At the ML-DFT (r2SCAN) level, a neutral vacant In site (Va_In) in ordered In0.875Al0.125P (F-43m) (In-rich) shows a defect formation enthalpy ΔHf of 4.59 eV.